hexagonal Nb4AlC3 (0001)/orthorhombic Cu3PSe4 (110) was studied in ML-r2SCAN+rVV10 with HSE06 band edges (remark: this method failed a lab check), where its φBn equals 0.6 eV.

tetragonal TiGa3 (112)/orthorhombic ScAlN2 (110) [wurtzite (10-10)] was studied in ML-r2SCAN+rVV10 with HSE06 band edges (remark: this method failed a lab check), where its φBn equals 1.6 eV.

P63/mmc TaS2(0001) on P63mc MgTe(10-10) was studied in ML-r2SCAN+rVV10 with HSE06 band edges (remark: this method failed a lab check), where its φBn equals 2.6 eV.

Within ML-r2SCAN+rVV10 with HSE06 band edges, orthorhombic SrSn (010)/cubic CsBr (110), coincidence cell 2 (remark: this method failed a lab check) is found to have a φBn of 0.9 eV.